Calculated results with some random noise added

compound  space group  system  theory  activation energy for migration (along [0 0 1]) [eV]
HfO2  Pca21  Mg_int, q = +2, polar orthorhombic  approximate r2SCAN  2.58